Surrogate-model predictions

Q: What does ML-predicted HSE give for interstitial Li next to interstitial N in monoclinic HfO2 [P21/c] (remark: shallow levels aren't counted)?
A: The (3+/2+) triple donor level below the conduction band is 3.9 eV.

Task: estimate the ML-HSE result for As at the O position adjacent to Y at the Zr position in monoclinic zirconium(IV) oxide [P21/c, no. 14] (remark: shallow levels aren't counted).
Answer: (2+/+) double donor level below the conduction band 2.85 eV

Task: estimate the surrogate HSE result for Ag on Si's site next to interstitial Li in diamond cubic Si [Fd-3m] (remark: shallow levels aren't counted).
Answer: (−/2−) double acceptor level below the conduction band 0.02 eV

Q: What does estimated HSE give for Y at the La position adjacent to a Be interstitial in A-type lanthanum sesquioxide (remark: shallow levels aren't counted)?
A: The (2+/0) transition level below the conduction band is 1.29 eV.

Q: What does estimated HSE give for interstitial Cu next to interstitial H in theta-Al2O3 [C2/m] (remark: shallow levels aren't counted)?
A: The (0/2−) transition level below the conduction band is 0.04 eV.

Task: estimate the ML-estimated HSE result for Sn at the Ga position adjacent to Ti at the Ga position in zinc-blende gallium monoarsenide [F-43m, no. 216] (remark: shallow levels aren't counted).
Answer: (2+/+) double donor level below the conduction band 0.94 eV

Q: What does ML-estimated HSE give for Ti on Si's site next to interstitial Na in Si2N2O [Cmc21] (remark: shallow levels aren't counted)?
A: The (0/−) acceptor level below the conduction band is 1.51 eV.

Q: What does surrogate HSE give for Fe at the B position adjacent to P at the N position in h-boron nitride (remark: shallow levels aren't counted)?
A: The (0/−) acceptor level below the conduction band is 2.2 eV.

Q: What does ML-predicted HSE give for C at the Ga position adjacent to O at the As position in CuAu-I ordered InGaAs2 (an ordered alloy) (remark: shallow levels aren't counted)?
A: The (+/0) donor level below the conduction band is 0.22 eV.

Task: estimate the surrogate HSE result for Fe on Si's site next to interstitial O in alpha-quartz SiO2 [P3221] (remark: shallow levels aren't counted).
Answer: (−/2−) double acceptor level below the conduction band 2.67 eV

Task: estimate the ML-predicted HSE result for Br on S's site next to Si on Mo's site in 2H-MoS2 [P63/mmc] (remark: shallow levels aren't counted).
Answer: (0/−) acceptor level below the conduction band 1.15 eV

Q: What does ML-HSE give for a H interstitial adjacent to a vanadium interstitial in zinc-blende ZnS (remark: shallow levels aren't counted)?
A: The (2+/+) double donor level below the conduction band is 2.2 eV.

Q: What does ML-estimated HSE give for Mo at the In position adjacent to a H interstitial in bixbyite diindium trioxide (remark: shallow levels aren't counted)?
A: The (3+/2+) triple donor level below the conduction band is 0.62 eV.

Q: What does surrogate HSE give for Ca at the Y position adjacent to Ti at the Y position in cubic yttrium sesquioxide (remark: shallow levels aren't counted)?
A: The (+/0) donor level below the conduction band is 5.06 eV.

Q: What does ML-estimated HSE give for Ca on Zr's site next to Se on O's site in HfZrO4 [Pc] (an ordered alloy) (remark: shallow levels aren't counted)?
A: The (4+/2+) transition level below the conduction band is 4.26 eV.

Task: estimate the estimated HSE result for a Mn interstitial adjacent to an O interstitial in beta-trisilicon tetranitride (remark: shallow levels aren't counted).
Answer: (+/0) donor level below the conduction band 3.88 eV

Q: What does estimated HSE give for F at the O position adjacent to the Ga self-interstitial in β-gallium sesquioxide [C2/m, no. 12] (remark: shallow levels aren't counted)?
A: The (2+/0) transition level below the conduction band is 0.21 eV.

Q: What does ML-estimated HSE give for Na at the Cu position adjacent to Sn at the Cu position in cuprite red copper oxide (remark: shallow levels aren't counted)?
A: The (0/−) acceptor level below the conduction band is 0.14 eV.

Q: What does estimated HSE give for Ni at the Sr position adjacent to the O self-interstitial in antiferrodistortive strontium titanium trioxide (remark: shallow levels aren't counted)?
A: The (0/2−) transition level below the conduction band is 1.22 eV.

Task: estimate the ML-predicted HSE result for Fe at the Zn position adjacent to Sc at the Zn position in B4 zinc monoxide (remark: shallow levels aren't counted).
Answer: (2+/+) double donor level below the conduction band 1.24 eV

Q: What does ML-HSE give for Ge on C's site next to Na on C's site in C [Fd-3m] (remark: shallow levels aren't counted)?
A: The (0/−) acceptor level below the conduction band is 3.5 eV.

Task: estimate the ML-predicted HSE result for Nb at the Al position adjacent to S at the N position in wurtzite aluminium nitride (remark: shallow levels aren't counted).
Answer: (+/0) donor level below the conduction band 0.97 eV

Task: estimate the ML-estimated HSE result for Fe at the Si position adjacent to a Si vacancy in zircon (ZrSiO4) (remark: shallow levels aren't counted).
Answer: (−/2−) double acceptor level below the conduction band 3.87 eV

Task: estimate the estimated HSE result for P at the O position adjacent to Te at the O position in rutile germanium(IV) oxide (remark: shallow levels aren't counted).
Answer: (3+/2+) triple donor level below the conduction band 2.41 eV